Surrogate-model predictions for known or invented materials (not calculations).

When R-3m SrCN2(01-12) on P-3m1 Ge2Sb2Te5(0001), fit 2 is calculated with ML-r2SCAN+rVV10 (remark: this method failed a lab check), the separation work is 0.29 J/m².